{"formula": "amorphous germanium-antimony-sulfur (18 at.% Ge, 21 at.% Sb and 61 at.% S)", "xc": "an ML model of a learned potential", "volumetric mass density [g/cm³]": 3.38}
{"formula": "F1 Li2 N2 Ta1", "sg": "#59", "case": "native F interstitial (Fᵢ)", "xc": "ML-r²SCAN with HSE06 band edges", "remark": "further charges may be stable", "transition level ε(+1/0) measured from the VBM [eV]": 0.56}
{"formula": "Ag2 Cl4 Hf1 I2", "sg": "#2", "xc": "ML-r²SCAN+rVV10", "mh [mₑ]": 1.49}
{"formula": "Ni3 Sr2", "sg": "#166", "xc": "ML-r²SCAN", "enthalpy of formation [eV/atom]": -0.01}
{"formula": "a-Al₁₃.₇Ba₁₂.₅Zr₁₀.₅Y₃.₆O₅₉.₆", "xc": "ML-r²SCAN+rVV10", "remark": "a learned potential made the glass", "volumetric mass density [g/cm³]": 4.67}
{"formula": "GaAs₁₋ₓSbₓ (x = 0.8125)/AlAs₁₋ₓSbₓ (x = 0.5625) heterojunction, (110) orientation, at the in-plane lattice constant of GaSb", "xc": "ML-HSE06 + SOC", "remark": "this method failed a lab check", "conduction band offset (AlAs₀.₄₃₇₅Sb₀.₅₆₂₅ relative to GaAs₀.₁₈₇₅Sb₀.₈₁₂₅) [eV]": 0.55}
{"formula": "Ga3 Sn4 Ti4 Zn4", "sg": "#215", "case": "(110) facet", "xc": "ML-r²SCAN", "surface formation energy [J m-2]": 1.04}
{"formula": "crystalline Re₃Al/amorphous SiO₂ interface", "xc": "ML-r²SCAN", "remark": "a learned potential made the glass; this method failed a lab check", "effective work function [eV]": 4.39}
{"formula": "ruthenium oxide", "sg": "#60", "case": "(021) facet", "xc": "ML-r²SCAN", "ionization energy [eV]": 5.62}
{"formula": "monolayer GeS on Sb(01-12)", "xc": "ML-r²SCAN+rVV10", "unrelaxed work of adhesion [J m-2]": 0.40}
{"formula": "amorphous B0.8Hf0.2O1.37N0.15 on monolayer MoTe2", "xc": "ML-r²SCAN with hybrid band edges", "remark": "a learned potential made the glass; this method failed a lab check", "conduction band offset (CBO, barrier for electrons) [eV]": 2.33}
{"formula": "BaIn2Te4", "sg": "I-4", "xc": "ML-r²SCAN+rVV10", "electron effective mass [mₑ]": 0.38}
{"formula": "a-Nb₁₈.₈Ta₈.₅W₁.₁O₇₁.₆", "xc": "ML-r²SCAN", "remark": "a learned potential made the glass", "static dielectric constant": 21.8}
{"formula": "B6 C1 Cu12 N8 V1", "sg": "#156", "case": "(101̄2) facet", "xc": "an ML model of the study of adsorption in HSE06+D4 (starting from r²SCAN's structures)", "E_ads of CH₃ (HSE06+D4) [eV]": -0.13}
{"formula": "N4 O4 Si5", "sg": "#31", "xc": "ML-r²SCAN", "ε∞": 3.03}
{"formula": "PtS₂ monolayer/Mo(111) interface", "xc": "ML-r²SCAN+rVV10 with HSE06 band edges", "remark": "this method failed a lab check", "n-type Schottky barrier [eV]": 1.74}
{"formula": "Bi3 Y1 Zr2", "sg": "#115", "case": "(112) facet", "xc": "ML-LDA", "E_vac − EF [eV]": 4.09}
{"formula": "Co host with B solute at T = 600 K", "xc": "ML-r²SCAN", "ΔG_seg at grain boundaries [eV]": -1.46}
{"formula": "a-Te₂₃.₁Ta₇.₄Hf₁.₆O₆₇.₉", "xc": "ML-r²SCAN with HSE06's shift", "remark": "a learned potential made the glass; this method failed a lab check", "predicted band gap energy by the Tauc method [eV]": 3.70}
{"formula": "Mo1 S2 Se6 W3", "sg": "#156", "case": "temperature: 300 K", "xc": "ML-r²SCAN+rVV10", "phonon thermal conductivity of the isotopically pure crystal [W/m-K]": 57}
{"formula": "MgPdSb", "sg": "I-4c2", "case": "(001) surface", "xc": "ML-r²SCAN+rVV10", "surface formation energy [J m-2]": 1.12}
{"formula": "Ag4 Al1 Ga3 O32 S8", "sg": "#12", "xc": "ML-HSE", "predicted VBM–CBM gap [eV]": 4.91}
{"formula": "W₅Si₃/Si(110) Schottky contact, with segregated Er", "xc": "ML-r²SCAN with HSE06 band edges", "remark": "this method failed a lab check; 4f levels left out", "n-type Schottky barrier [eV]": 0.34}
{"formula": "In2 Pd5 Y1", "sg": "#61", "xc": "ML-r²SCAN", "bulk elastic modulus [GPa]": 130}
{"formula": "Al4 Hf6 Rh1 Ru1 Zr6", "sg": "#119", "xc": "ML-r²SCAN", "unscreened plasma frequency [eV]": 2.41}
{"formula": "In0.1875Al0.6875Ga0.125P/InAs0.4375P0.5625 on Al0.5Ga0.5P(001)", "xc": "ML-HSE06 + SOC", "remark": "this method failed a lab check", "conduction band offset (InAs₀.₄₃₇₅P₀.₅₆₂₅ relative to In₀.₁₈₇₅Al₀.₆₈₇₅Ga₀.₁₂₅P) [eV]": -0.33}
{"formula": "Au", "sg": "Fm-3m", "case": "dilute Mo solute", "xc": "ML-r²SCAN", "heat of solution with respect to the pure elemental solute [eV]": 1.35}
{"formula": "Ti₃Al(202̄1)/FeSi₂(201) interface", "xc": "ML-r²SCAN+rVV10 with HSE06 band edges", "remark": "this method failed a lab check", "n-type Schottky barrier [eV]": 1.00}
{"formula": "Cr2 Nb1 P1", "sg": "#1", "xc": "ML-r²SCAN", "bulk elastic modulus [GPa]": 145}
{"formula": "Hg11 I2 O18", "sg": "#147", "case": "(101̄1) facet", "xc": "ML-r²SCAN", "ionization energy [eV]": 6.57}
{"formula": "Cd3 Fe6 S1 Te12", "sg": "#1", "xc": "ML-r²SCAN and r²SCAN+rVV10", "ε∞": 12.5}
{"formula": "Rh1 Ru1 Y1", "sg": "#74", "xc": "ML-r²SCAN", "orientation-averaged linear expansion coefficient α(300 K) [ppm/°C]": 8.5}